Calculated results with some random noise added

A nearest-neighbor pair of Ge substituting for C and Ge on the C site in diamond was studied in approximate HSE06, where its pair binding energy at total charge +1 equals -2.6 eV.
Within approximate HSE06, the V_O defect directly beside N substituting for O in bixbyite Y2O3 is found to have a binding energy (positive if they attract) (N_O(-1) + v_O(-1) → N_O–v_O(-2)) of 0.29 eV.
A nearest-neighbor pair of a vacant C site and B replacing a Si atom in 4H-SiC was studied in approximate HSE06, where its pair binding energy (B_Si(-1) + v_C(0) → B_Si–v_C(-1)) equals 0.76 eV.
Co(i), q = +3 in TiO2 in P42/mnm (rutile) was studied in approximate r2SCAN (remark: 1 of the search's elastic bands or relaxations gave no result, which could hide a lower path; The test that the top is a first-order saddle didn't settle; At the highest saddle the closed shell isn't the lowest electronic state; If the spin changes on the way, to 2 unpaired electrons, the barrier in r2SCAN could be as low as 1.09 eV; If the spin changes on the way, to 2 unpaired electrons, the barrier in HSE06 could be as low as 0.88 eV; If the spin changes on the way, to 4 unpaired electrons, the barrier in r2SCAN in the smaller cell could be as low as 1.37 eV), where its migration barrier (along [0 0 1]) equals 2.78 eV.
A nearest-neighbor pair of substitutional Sn on the In sublattice and Ga substituting for In in bixbyite In2O3 in Ia-3 was studied in approximate HSE06, where its energy lowering upon pairing, Ga_In(0) + Sn_In(+1) → Ga_In–Sn_In(+1) equals 0.11 eV.
Within approximate HSE06, S on As moving with a neighbouring V_As carrying total charge 0 in zinc-blende BAs (remark: In r2SCAN the search met a form with two or more host atoms on other elements' sites, 4.0 eV under the path's top; The program warned of excitonic_instability at the lowest form or on the highest hop, so an electronic state may not be the lowest; At the highest saddle the closed shell isn't the lowest electronic state) is found to have an energy barrier for diffusion (excluding formation) (in all three dimensions) of 6.21 eV.
Within approximate HSE06, the Ge_Al-Ti_Al complex in alpha-Al2O3 in R-3c is found to have a binding energy in the neutral charge state of -0.09 eV.
Within approximate HSE06, a complex of Al at a Mg site and substitutional Ga on the Mg sublattice in rock-salt MgO is found to have a complex binding energy, Al_Mg(+1) + Ga_Mg(+1) → Al_Mg–Ga_Mg(+2) of -0.2 eV.
Within approximate r2SCAN, the interstitial Fe atom carrying total charge 0 in BN (hexagonal, unpaired electrons: 2) is found to have a long-range migration barrier (within the (0 0 1) plane) of 1.05 eV.
Within approximate HSE06, the 1NN complex of the H_i defect with an interstitial H atom in hexagonal La2O3 is found to have a binding energy of the complex formed via H_i(+1) + H_i(+1) → H_i–H_i(+2) of 0.45 eV.
N on interstitial sites in the +3 charge state in Sc2O3 in Ia-3 (bixbyite) was studied in approximate HSE06, where its migration barrier (in all three dimensions) equals 0.98 eV.
Within approximate HSE06, an extra, interstitial H atom paired with a H atom at an interstitial site in α-SnO in P4/nmm is found to have a neutral complex dissociation energy of 1.37 eV.
H(i) in fcc Ag was studied in approximate r2SCAN, where its hopping barrier for long-range diffusion (in all three dimensions) equals 0.16 eV.
Within approximate r2SCAN, diffusing In interstitials with charge +1 in HfZrO4 in Pc (ordered ferroelectric) is found to have a long-range migration barrier (along [1 0 0]) of 1.88 eV.
Within approximate r2SCAN, Ag substituting Nb and migrating via a Nb vacancy in Nb (bcc) is found to have a kinetic barrier to long-range diffusion (in all three dimensions) of 0.22 eV.
Vacancy-assisted Ca on Ga sites (with V_Ga), q = -4 in GaP (zinc-blende) was studied in approximate r2SCAN (remark: The guest and the vacancy have formal charges of one sign, so they may repel, and be kept together only by the definition; The r2SCAN search in 216 sites also met a path whose top is at only about 1.9 eV), where its migration barrier (in all three dimensions) equals 2.41 eV.
The 1NN complex of the V_Ga defect with O substituting for N in wurtzite GaN in P63mc was studied in approximate HSE06, where its complex binding energy for total charge 0 equals 1.33 eV.
Within approximate HSE06, Ba substituting for Hf paired with the Sn_Hf substitutional defect at nearest-neighbour distance in monoclinic HfO2 in P21/c (remark: some electrons of Ba_Hf–Sn_Hf(-4) may be the host's own; the host may rearrange around Ba_Hf–Sn_Hf(-4)) is found to have a binding energy for Ba_Hf(-2) + Sn_Hf(-2) → Ba_Hf–Sn_Hf(-4) of -0.43 eV.
The F_O-Si_Ga complex in β-Ga2O3 in C2/m was studied in approximate HSE06, where its binding energy evaluated at the host's own trapped hole's level equals -1.01 eV.
Within approximate HSE06, an interstitial Cl atom directly beside Sb substituting for Si in Si-I is found to have a complex binding energy, Sb_Si(+1) + Cl_i(0) + e⁻ → Sb_Si–Cl_i(0) of 0.21 eV.
Within approximate HSE06, the C_N-P_Si complex in β-Si3N4 is found to have a binding energy at E_F = mid-gap of 1.68 eV.
Br migration by the interstitial mechanism in SnO2 in P42/mnm (rutile, charge +1) was studied in approximate HSE06, where its migration energy (along [0 0 1]) equals 0.69 eV.
Within approximate HSE06, Y substituting for Al next to a V_N vacancy in wurtzite AlN is found to have a +2/+1 level relative to the VBM of 1.24 eV.